Approximate values: calculated results with some random noise added.

Method: approximate r2SCAN; property: (−3/−2) level relative to the valence band maximum; structure: the C(As)-V(Ga) complex in cubic gallium arsenide (remark: C_As–v_Ga can rearrange into a lower defect); value: about 0.3 eV.
Next is Si on Al's site next to a vacancy of O in θ-Al2O3 (C2/m) (remark: Si_Al–v_O(-4) can rearrange into a lower defect; some electrons of Si_Al–v_O(-4) may be the host's own; Si_Al–v_O(-4) may not be converged), where approximate PBE0 puts the (−4/−1) level relative to the valence band maximum at about 6.8 eV.
If you need the (−2/−1) level relative to the valence band maximum for the Cl(O)-Sr(Zr) complex in monoclinic zirconia (P21/c), approximate HSE06 gives about 5.5 eV.
We consider the Ca(Hf)-In(Hf) complex in monoclinic hafnium oxide (remark: the host may rearrange around Ca_Hf–In_Hf(-1)), for which the approximate r2SCAN (−3/−1) level relative to the valence band maximum is about 1.12 eV.
The approximate r2SCAN value of the (−4/−2) level relative to the valence band maximum for the C(O)-C(O) complex in alpha-alumina (R-3c) (remark: C_O–C_O(-4) may not be converged; a level of C_O–C_O may be missing) is 5.26 eV.
Going by approximate r2SCAN, the acceptor ionization energy (−1/0) for B on C's site next to Ga on Si's site in 4H-SiC (P63mc) should be about 0.91 eV.
